Be2GaPN4 (space group I-42m, tetragonal) by ML-r2SCANh -> estimated band gap 5.08 eV
Na2HfGeO5 (space group P4/nmm, tetragonal) by ML-r2SCAN+rVV10 -> estimated band gap 4.28 eV
P63/mcm Ti5Si3(10-10) on P63/mmc SrCuAs(10-10) by ML-r2SCAN+rVV10 with HSE06 band edges (remark: this method failed a lab check) -> electron barrier 0.55 eV
VSr3Ti (space group P2_1/m, monoclinic) by ML-r²SCAN -> formation energy 0.20 eV/atom
Hg0.3125Zn0.6875Se0.5625Te0.4375/Al0.125In0.875As on a (001) In0.55Ga0.45As substrate by ML-HSE06 + SOC (remark: this method failed a lab check) -> hole barrier from the first layer into the second -0.12 eV
Si/Ge0.40625Si0.59375 on a (001) Si0.71875Ge0.28125 substrate by ML-HSE06 + SOC (remark: this method failed a lab check) -> hole barrier from the first layer into the second -0.28 eV
amorphous Ti30Sb22Se16S32 by ML-r2SCAN with HSE06's shift (remark: a learned potential made the glass; this method failed a lab check) -> estimated Tauc gap 1.50 eV
Y4O4NF (space group P-3m1, trigonal) by ML-r2SCAN+rVV10 and HSE06 -> static dielectric constant 17.9
amorphous Na81Mg12P7 oxide by ML-r2SCAN+rVV10 (remark: a learned potential made the glass) -> Young's modulus 45.5 GPa
Im-3m K(110) on Fdd2 Ba3P4(100) by ML-r2SCAN+rVV10 (remark: this method failed a lab check) -> work of separation 0.59 J/m²
Bi(01-12)/single-layer SnSe2 by ML-r2SCAN+rVV10 with HSE06 band edges (remark: this method failed a lab check) -> electron barrier 0.12 eV
Pd2As (space group Cmc2_1, orthorhombic) by ML-r2SCAN+rVV10 -> plasma frequency 2.83 eV